Compound; Functional; Remark; φ_Bn [eV]
InP(110)–Ni2B interface; ML-r2SCAN with HSE06 band edges; this method failed a lab check; 0.29